Approximate values: calculated results with some random noise added.

Method: approximate HSE; property: ε(1+/3+) − E$_v$; structure: a fluorine atom occupying a nitrogen lattice site paired with a germanium atom occupying a gallium lattice site in gallium(III) nitride; value: about 1.51 eV.
For a hafnium atom occupying an aluminum lattice site paired with an aluminum vacancy in α-aluminium oxide, the ε(0/1+) − E$_v$ expected from approximate PBE0 is 1.3 eV.
The approximate r²SCAN ε(2-/0) − E$_v$ for Y on Zr's site next to interstitial H in ZrSiO4 (I41/amd) is 4.58 eV.
With exchange and correlation described by approximate PBE0, the ε(2+/3+) − E$_v$ for a gallium-on-zinc antisite paired with a tungsten atom occupying an indium lattice site in monoclinic indium gallium zinc oxide (P2/m, monoclinic, ordered alloy) is 2.83 eV.
Approximate HSE puts the ε(0/1+) − E$_v$ for beryllium on a lattice site paired with phosphorus on a lattice site in cubic carbon (Fd$\bar{3}$m, cubic) at 1.4 eV.
Approximate r²SCAN predicts the ε(1-/0) − E$_v$ for a phosphorus-on-indium antisite paired with a zinc atom occupying an indium lattice site in indium(III) phosphide to be 0.74 eV.
Note that the approximate r²SCAN ε(1-/0) − E$_v$ for a chlorine atom occupying an oxygen lattice site in C-type yttrium(III) oxide is 5.0 eV.
Applied to Be on C's site next to a vacancy of C in C (Fd-3m) (remark: Be_C–v_C(-3) may not be converged), approximate HSE gives the ε(3-/2-) − E$_v$ as 5.08 eV.
The ε(2+/4+) − E$_v$ for a fluorine atom occupying an oxygen lattice site paired with a nitrogen atom occupying an oxygen lattice site in magnesia (remark: F_O–N_O(+4) may not be converged), according to approximate r²SCAN, is -1.2 eV.
